Learned estimates of DFT results (not simulated directly):

When a MgCdSi<sub>2</sub>As<sub>4</sub>(100) slab (No. 82) is calculated with ML-DFT-r2SCAN, the surface energy is 0.8 J/m2.

We ran ML-r2SCAN+rVV10 on a BiSn<sub>2</sub>S<sub>4</sub>(11-26) slab (No. 166) and found that its surface energy is 0.3 J/m2.

We ran ML-DFT-r2SCAN on a Bi<sub>2</sub>SeMnO<sub>6</sub>(111) slab (No. 14) and found that its surface energy is 0.4 J/m2.

We ran ML-DFT-r2SCAN on a TmGaAs<sub>2</sub>(010) slab (No. 63) and found that its surface energy is 0.6 J/m2.

When a LaPdCuAl<sub>5</sub>(101) slab (No. 44) is calculated with ML-DFT-r2SCAN, the surface energy is 1.4 J/m2.

When a ZrNbAl<sub>6</sub>(001) slab (No. 123) is calculated with ML-r2SCAN+rVV10, the surface energy is 2.1 J/m2.

When the (001) surface of Hf3B3C (Cmcm) is calculated with ML-DFT-r2SCAN, the surface energy is 2.7 J/m2.

When a Pd<sub>2</sub>InS<sub>3</sub>(10-11) slab (No. 164) is calculated with ML-r2SCAN+rVV10, the surface energy is 0.7 J/m2.

We ran ML-DFT-r2SCAN on the (110) surface of CaSi2 (Imma) and found that its surface energy is 0.7 J/m2.

We ran ML-r2SCAN+rVV10 on the (001) surface of Hf3Nb2 (I4/mmm) and found that its surface energy is 1.8 J/m2.

When a BaSrBeP<sub>2</sub>(010) slab (No. 36) is calculated with ML-r2SCAN+rVV10, the surface energy is 0.8 J/m2.

When a Ti<sub>2</sub>TeO<sub>6</sub>(311) slab (No. 60) is calculated with ML-DFT-r2SCAN, the surface energy is 0.7 J/m2.